Provenance: each value below was estimated by a machine-learned model emulating the named method, and none was calculated or measured. Some random noise has been added.

For an interstitial fluorine atom at the silicon(100) face beneath a layer of amorphous Ho<sub>2</sub>Si<sub>2</sub>O<sub>7</sub> (remark: an idealized interface; a learned potential made the glass), estimated r2SCAN gives the segregation energy per atom (most stable interface position minus a position inside the semiconductor) as about -1.5 eV.
The estimated HSE06 functional places the pair binding energy (energy released on pairing) for neutral pair from neutral constituents for a Ge–vacancy defect pair (Ge_Ga–v_As) in GaAs at 0.83 eV.
Entry for an interface holding hydrogen at a dose of 9.3e14 cm^-2 between indium(101) and strontium oxide (001) (rock salt type) (remark: this method failed a lab check: a work of adhesion's change between two substrates): estimated r²SCAN+rVV10 relaxed work of separation (impurity left on the energetically preferred surface) = 0.6 J m-2.
For interstitial silver located at the silicon(100)/palladium (fcc) boundary (remark: an idealized interface), the estimated r2SCAN segregation energy (minimum dopant energy over interface sites minus its energy within the semiconductor) is about -2.32 eV.
For B on Ge's site next to Zn on Ge's site in diamond-cubic Ge (Fd-3m), we find the estimated HSE06 E_bind (positive if bound) for neutral defects to be -0.2 eV.
For the complex formed when interstitial zinc joins the B4V complex in Ge, we find the estimated HSE06 trap binding energy (last interstitial only, all species neutral, positive if trapped) to be 3.6 eV.
In the estimated HSE06 description of Cu on Al's site next to Te on O's site in α-Al2O3 (R-3c), the binding energy (positive if they attract) (between neutral defects) is 2.93 eV.
For gold(111) on titanium nitride (001) (rock salt type) with 1.3e15 manganese atoms per square centimetre where the two meet (remark: not checked against measurements), the estimated r2SCAN relaxed work of separation (impurity left on the energetically preferred surface) is 2.7 J m-2.
When the Re_Zr–Zn_Zr pair in zircon (ZrSiO4) is treated with estimated HSE06, the E_bind (positive = bound) for neutral pair from neutral constituents is 2.7 eV.
The estimated HSE06 prediction for the pairing energy (neutral pair from neutral constituents, > 0 is attractive) of Auᵢ–Ptᵢ in diamond cubic Si (Fd3̄m, no. 227) is 1.07 eV.
Question: For tin on a host lattice site at the interface between trivanadium silicide (A15) and silicon(110) (remark: an idealized interface), what is the minimum segregation energy (interface minus semiconductor interior, at the most favourable site) in estimated r2SCAN? Answer: -0.2 eV.
For the interstitial detachment energy (cost of moving the added interstitial far from the cluster, all species neutral) for the Nb_i defect held at a dopant-vacancy complex of composition P3V in diamond cubic silicon (Fd-3m), the estimated HSE06 value is about 2.50 eV.
Density functional theory with estimated r2SCAN puts the work of adhesion (energy per area to part the interface into relaxed surfaces, leaving the impurity where the energy is lower) for nickel(111) deposited over chlorine at a coverage of 2/3 ML on N-terminated ditantalum nitride (-12-11) (ε-Fe2N type) (remark: not checked against measurements) at 1.0 J m-2.
In the case of an interface holding sulfur at an areal density of 7.0 nm^-2 between rhodium(001) and molybdenum mononitride (10-11) (δ-MoN type) (remark: this method has passed no lab check, and failed one on pairs that react), the relaxed separation work (lower of the values for leaving the impurity on the film or on the substrate) from estimated r²SCAN+rVV10 is 2.0 J m-2.
Result for the antimony(0001)/Si-terminated pentatungsten trisilicide (110) (W5Si3 type) boundary decorated with 1.2e15 atoms/cm² of sulfur (remark: this method has passed no lab check, and failed one on pairs that react), estimated r²SCAN+rVV10 level, relaxed film-substrate work of separation: about 0.7 J m-2.
The estimated HSE06 value of the association energy for neutral pair from neutral constituents (positive if bound) for the Sb-W pair (Sb_{Te}–W_{Cd}) in cadmium telluride is 1.5 eV.
The entry for the complex formed when an interstitial copper atom joins a dopant-vacancy complex of composition N2V in diamond-cubic Ge records the estimated HSE06 trap binding energy (last interstitial only, all species neutral, positive if trapped) as 2.8 eV.
[estimated HSE06] The Eb (positive means attraction) for neutral defects for a complex of an interstitial aluminum atom and antimony at the oxygen position in sinoite (Si₂N₂O) is 4.3 eV.
